# Machine-learning estimates for possibly hypothetical materials

Compound & Symmetry & Functional & Mean linear thermal expansion at 300 K [ppm/K] \\
\hline
SrSb4O11 & C2 & ML-r²SCAN & 4.6 \\